Approximate values: calculated results with some random noise added.

Property: segregation energy normalised per defect; system: a (20-21) grain boundary in Ru with its roomy atom taken out; approximate r²SCAN (Ansatz, relaxing) value: -0.36 eV.
Approximate r²SCAN (Ansatz, relaxing) segregation energy normalised per defect for a Σ17(410) boundary in copper whose interstice 1 is occupied by oxygen: about -1.50 eV.
Going by approximate r²SCAN, the segregation energy normalised per defect for the Co Σ11(113) grain boundary with O at interstitial site 1 should be -0.65 eV.
Method: approximate r²SCAN (Ansatz, relaxing); property: segregation energy normalised per defect; structure: a (10-15) grain boundary in Ru with C in hole 2 and S for its roomy atom and S for its tight atom; value: about -1.7 eV.
Density functional theory with approximate r²SCAN puts the segregation energy normalised per defect for the Ru (20$\bar{2}$1) grain boundary with C at interstitial site 2 at about -1.4 eV.
Note that the approximate r²SCAN segregation energy normalised per defect for a Σ = 13 (320) CSL boundary in molybdenum (second configuration) containing one carbon impurity in each of interstices 1 and 2 is about -2.29 eV.
Question: For a Σ3(111) grain boundary in Cu with O in hole 3, in a 3-fold cell, what is the segregation energy normalised per defect in approximate LDA (Quantum ESPRESSO, on a learned potential's structure)? Answer: about -0.2 eV.
In this work, the segregation energy normalised per defect for a Σ19(116) grain boundary in Mo with O in hole 3 and S for its roomy atom and O for its tight atom at the approximate r²SCAN level is -2.27 eV.
